tetragonal Th2CrCo19Rh9 [I4mm] by ML-r2SCAN -> shear modulus 71 GPa
tetragonal Hf4TaVN2 [P4/nmm] by ML-PBEsol -> resistivity at 300 K 42.0 μΩ cm
amorphous Fe0.86Si0.14 by ML-r2SCAN (remark: a learned potential made the glass; the modulus is about 15% above a fully relaxed glass's) -> Young's modulus 153 GPa
YSi2 (11-20) [P6/mmm]/SiO2 (101) [I-42d] interface by ML-r2SCAN+rVV10 (remark: this method failed a lab check) -> work of separation 1.77 J/m²
cubic Fr2AgAlF6 [Fm-3m] by ML-r2SCAN -> formation energy -3.03 eV/atom
orthorhombic CaZnO2(101) surface [Pnma] by ML-r2SCAN -> surface energy 1.06 J/m2
cubic Mn [Fm-3m], dilute Ge impurity by ML-r2SCAN -> heat of solution from its element -0.52 eV
trigonal Ta3Mo6W2 [P31m] by ML-r2SCAN -> plasma frequency 6.12 eV
Ti3S4 [Cmmm], (111) surface by an ML model of the study of adsorption in HSE06 (starting from r2SCAN's structures) -> adsorption energy of N by HSE06 0.11 eV
rhombohedral Sr6CaHf(BO3)6 [R-3], Al replacing Hf, defect formation energy minimized over growth conditions by ML-r2SCAN with HSE06 band edges (remark: further charges may be stable) -> formation energy with Fermi level in mid gap -0.91 eV
AlP0.75As0.25/InP heterostructure, strained to GaAs (001) by ML-HSE06 + spin-orbit coupling (remark: this method failed a lab check) -> hole barrier from the first layer into the second -0.48 eV
hexagonal Ru [P6_3/mmc], dilute Fe impurity by ML-r2SCAN -> heat of solution from its element 0.42 eV
trigonal CdZnHf4N3 [P3m1] by ML-PBEsol, from the Fermi surface -> mean plasma frequency 3.49 eV
Cd0.9375Zn0.0625Te/InSb heterostructure, strained to ZnTe (001) by ML-HSE06 + spin-orbit coupling (remark: this method failed a lab check) -> hole barrier from the first layer into the second -0.80 eV
triclinic Ac3Y3Mo2Pt2Br6O16 [P-1] by ML-r2SCAN+rVV10 -> hole mass 2.52 m_e
Sr2TeF2 [I4/mmm], (104) surface by ML-r2SCAN+rVV10 -> ionization potential 3.67 eV
La2UO6 [Immm] by ML-r2SCAN -> hole mass 2.08 m_e
Nb-terminated NbB2 (0001) covered by Pt3Sn (111) by ML-r2SCAN+rVV10 (remark: this method failed a lab check) -> work of separation 4.88 J/m²
trigonal ZnSc8Ge9N18 [P-31m] by ML-r2SCAN -> predicted band gap 0.97 eV
TeO2 (100) [P4_12_12]/MgTe2O5 (010) [Pbcn] interface by ML-r2SCAN+rVV10 (remark: this method failed a lab check) -> work of separation 0.53 J/m²
monolayer Sb2Te3 on PdTe2 by ML-r2SCAN+rVV10 with HSE06 band edges (remark: this method failed a lab check) -> electron barrier 0.10 eV
AgTi4Ru5 [P4/mmm], (001) surface by ML-r2SCAN -> work function 3.97 eV
PKU-5 (Al4B6O15), N on O's site by ML-r2SCAN with HSE06 band edges (remark: further charges may be stable) -> transition level above valence band (0/-1) 3.35 eV
amorphous Y0.52Zr0.28Hf0.2O1.74 by ML-r2SCAN+rVV10 (remark: a learned potential made the glass) -> Young's modulus 128 GPa
Zn in W at 600 K by ML-r2SCAN -> free energy of segregation to grain boundaries -0.91 eV
bilayer VTe2 by ML-r2SCAN+rVV10 (remark: this method failed a lab check) -> work of separation 0.361 J/m²
Mg4Au5Zn [P4/mmm], (110) surface by ML-PBEsol -> surface energy 0.95 J/m2
triclinic Li6Ni9(PO4)8 [P-1] by ML-HSE06 -> predicted band gap 5.02 eV
triclinic Na3LiWO5(011) surface [P-1] by ML-r2SCAN -> surface energy 0.58 J/m2
orthorhombic CaY6Mn2Ni8Hg3 [Fdd2] by ML-r2SCAN -> formation energy -0.35 eV/atom
triclinic Bi3SbO7 [P-1] by ML-r2SCAN -> electronic permittivity by r2SCAN 5.35
schafarzikite-type NiSb2O4(100) surface by ML-r2SCAN+U -> ionization potential 6.30 eV